ML estimates:

Task: estimate the ML-r2SCAN result for orthorhombic barium rhodium germanide Ba₂Rh₃Ge in Pmm2.
Answer: interband ε2 (3 eV) 11.5

Q: What does ML-r2SCAN give for monoclinic intermetallic V₂Mo₈Al in C2/m?
A: The interband ε2 (3 eV) is 25.4.

Q: What does ML-r2SCAN give for tetragonal manganese aluminum cobalt germanide Mn₈AlCo₂₄Ge₁₃ in P4/mmm?
A: The interband ε2 (3 eV) is 19.8.

Q: What does ML-r2SCAN+rVV10 give for monoclinic Ta₅Te₅Se₆S₄ in P2/m?
A: The interband ε2 (3 eV) is 7.08.

Task: estimate the ML-r2SCAN result for tetragonal intermetallic Y₂MgNi in P4/mmm.
Answer: interband ε2 (3 eV) 9.9

Task: estimate the ML-r2SCAN result for hexagonal intermetallic Y₅ScAl₃ in P6̄2m.
Answer: interband ε2 (3 eV) 10.6

Task: estimate the ML-r2SCAN result for monoclinic rhodium titanium carbide Rh₂Ti₂C₃ in C2/m.
Answer: interband ε2 (3 eV) 16.5

Task: estimate the ML-r2SCAN result for tetragonal Fe₁₂GeGa₃ in P4/mmm.
Answer: interband ε2 (3 eV) 12.7

Q: What does ML-r2SCAN give for orthorhombic intermetallic Zr₄Ru₃Sn in Pmmm?
A: The interband ε2 (3 eV) is 20.1.

Q: What does ML-r2SCAN give for hexagonal titanium gold aluminum nitride Ti₄AuAlN₂ in P6̄m2?
A: The interband ε2 (3 eV) is 12.7.

Task: estimate the ML-r2SCAN result for VFe2Cu in Fm-3m.
Answer: interband ε2 (3 eV) 20.1

Q: What does ML-r2SCAN give for monoclinic Fe₄Nb₆Ta₂Si₃B in C2/m?
A: The interband ε2 (3 eV) is 18.5.

Task: estimate the ML-r2SCAN result for trigonal OCu₂Si₂ in P3̄m1.
Answer: interband ε2 (3 eV) 11.9

Task: estimate the ML-r2SCAN result for LaScPt2Cu in I-4m2.
Answer: interband ε2 (3 eV) 13.0

Q: What does ML-r2SCAN give for monoclinic titanium molybdenum nitride Ti₆MoN₅ in C2/m?
A: The interband ε2 (3 eV) is 10.1.

Task: estimate the ML-r2SCAN result for rhombohedral intermetallic ScHf₃Mn₈ in R3m.
Answer: interband ε2 (3 eV) 15.1

Task: estimate the ML-r2SCAN result for Al2SnGe2 in I4/mmm.
Answer: interband ε2 (3 eV) 24.1

Q: What does ML-r2SCAN give for rhombohedral intermetallic Ba₂SrZn₉ in R3̄m?
A: The interband ε2 (3 eV) is 10.1.

Task: estimate the ML-r2SCAN result for hexagonal intermetallic Zr₂NiBi₂ in P6₃/mmc.
Answer: interband ε2 (3 eV) 16.9

Task: estimate the ML-r2SCAN result for Sc6As2Te3Se in C2/m.
Answer: interband ε2 (3 eV) 7.33

Q: What does ML-r2SCAN give for orthorhombic intermetallic VCa in Imma?
A: The interband ε2 (3 eV) is 9.0.

Task: estimate the ML-r2SCAN result for orthorhombic intermetallic TlMg₂ in Imma.
Answer: interband ε2 (3 eV) 9.7

Task: estimate the ML-r2SCAN+rVV10 result for Y3HfBi5 in P63/mcm.
Answer: interband ε2 (3 eV) 16.4

Task: estimate the ML-r2SCAN result for tetragonal intermetallic Mg₃Ni₁₂In in P4/mmm.
Answer: interband ε2 (3 eV) 9.1

Task: estimate the ML-r2SCAN result for VCrIr3 in P-1.
Answer: interband ε2 (3 eV) 29.0

Q: What does ML-r2SCAN give for tetragonal intermetallic Sr₃La₂HfAl in P4/mmm?
A: The interband ε2 (3 eV) is 6.91.

Q: What does ML-r2SCAN give for rhombohedral intermetallic TiZnGa₆ in R3m?
A: The interband ε2 (3 eV) is 23.6.

Q: What does ML-r2SCAN give for orthorhombic lanthanum vanadium tin nitride LaV₂SnN in Cmcm?
A: The interband ε2 (3 eV) is 12.6.

Q: What does ML-r2SCAN give for monoclinic intermetallic Zr₃Zn₂CuAl₃ in Pm?
A: The interband ε2 (3 eV) is 13.7.

Q: What does ML-r2SCAN give for orthorhombic magnesium nickel silicide MgNiSi in Pnma?
A: The interband ε2 (3 eV) is 10.5.

Q: What does ML-r2SCAN give for tetragonal intermetallic Y₂Cu₂Al₃ in P4/mmm?
A: The interband ε2 (3 eV) is 12.6.

Q: What does ML-r2SCAN give for hexagonal lanthanum cobalt boride LaCo₄B in P6/mmm?
A: The interband ε2 (3 eV) is 14.9.